Na₂Ba₃O₄ (P3₂) | ML-HSE06 | predicted energy gap 3.9 eV
KTaW₅S₁₂ (Pm), neutral vacancy on the K sublattice (VK), K-rich | ML-r²SCAN | defect formation energy 2.7 eV
1L arsenene supported on hafnium(0001) | ML-r²SCAN+rVV10 with HSE06 band edges (remark: this method failed a lab check) | n-type SBH 1.1 eV
Ag₂InGe (Cmmm) | ML-r²SCAN | ħω_p 7.4 eV
La4Al2O9 (P21/c) | ML-r²SCAN | formation enthalpy -3.6 eV per atom
Sr₂Cu₃ (P3̄m1), migration of the Cu interstitial, path: the easiest | ML-r²SCAN on a learned potential's paths | migration barrier Em 0.3 eV
epsilon-TaN (P6̄2m) | ML-r²SCAN, quasi-harmonic to first order | r²SCAN orientation-averaged coefficient of linear thermal expansion at 300 K 4 ppm/°C
Fe₃N₃H₂ (Cmcm), (001) face | ML-r²SCAN | surface energy γ 0.5 J m⁻²
amorphous Ge–Si–Te–Se (22 at.% Ge, 11 at.% Si, 9 at.% Te and 58 at.% Se) | ML-r²SCAN with HSE06's shift (remark: a learned potential made the glass; this method failed a lab check) | predicted Tauc gap energy ET 1.4 eV
amorphous Al0.6Ta0.4O1.9 on monolayer MoTe2 | ML-r²SCAN with hybrid band edges (remark: a learned potential made the glass; this method failed a lab check) | ΔEc (Al₀.₆Ta₀.₄O₁.₉ minus MoTe₂) 1.1 eV
Mn (I4̄3m), Ir at infinite dilution | ML-r²SCAN | solution energy E_sol (elemental solute reference) -1.2 eV
Sr₀.₇Lu₀.₃O₁.₁₅ on top of germanium | ML-r²SCAN with hybrid band edges (remark: a learned potential made the glass; this method failed a lab check) | ΔEc (Sr₀.₇Lu₀.₃O₁.₁₅ minus Ge) 2.1 eV
Os on amorphous SiO2 | ML-r²SCAN (remark: a learned potential made the glass; this method failed a lab check) | effective work function 4.6 eV
Rb₂PdCl₂Br₄ (Cmcm) | ML-r²SCAN and r²SCAN+rVV10 | ε_inf 5.0
Zr₄W₃Re₅ (Pm), (211̄) face | ML-r²SCAN | surface energy γ 3.1 J m⁻²
amorphous Ta56Zr27Mg11Sr6 oxynitride with 6% N | ML-r²SCAN with HSE06's shift (remark: a learned potential made the glass; this method failed a lab check) | predicted Tauc gap energy ET 4.3 eV
RaCl2 (Fm-3m), (110) surface, from the bulk band edges | ML-r²SCAN+U | ionization potential (IP) 6.8 eV
Pmc21 AlInN2(110) [wurtzite (10-10)] on P4/nmm Ta2Se(001) | ML-r²SCAN+rVV10 (remark: this method failed a lab check) | separation work 0.6 J m⁻²
tetragonal Rb₂HgO₂(101)/rhombohedral KPrO₂(0001) interface | ML-r²SCAN+rVV10 with HSE06 band edges (remark: 4f levels left out) | ΔEv (Rb₂HgO₂ relative to KPrO₂) -0.4 eV
C14H15FO3S (P-1) | ML-HSE06 | predicted energy gap 4.5 eV
RbNiF₃ (I4/mcm), (001) face, from the bulk band edges | ML-HSE06 | ionization potential (IP) 6.8 eV
Sc₃SiTe₂ (R3̄m), (101̄7) face | ML-r²SCAN | WF 3.7 eV
Sb₃RhGe₃ (C2/m) | ML-r²SCAN | shear modulus 43 GPa
KCO₂N₃ (P2₁/c) | ML-r²SCAN | formation enthalpy -0.4 eV per atom